Calculated results with some random noise added

compound	symmetry	case	functional	remark	result
ferroelectric orthorhombic hafnium oxide	-	C<sub>O</sub>–Ta<sub>Hf</sub>	approximate HSE06	C_O–Ta_Hf(+7) may not be converged; the host may rearrange around C_O(+6); C_O(+6) may not be converged	E<sub>b</sub> (C<sub>O</sub><sup>6+</sup> + Ta<sub>Hf</sub><sup>+</sup> → (C<sub>O</sub>-Ta<sub>Hf</sub>)<sup>7+</sup>, positive if bound) -0.88 eV
4H-SiC	P63mc	Cl on C's site next to P on Si's site	approximate HSE06	-	E<sub>b</sub> (Cl<sub>C</sub><sup>-</sup> + P<sub>Si</sub><sup>+</sup> → (Cl<sub>C</sub>-P<sub>Si</sub>)<sup>0</sup>, positive if bound) 1.76 eV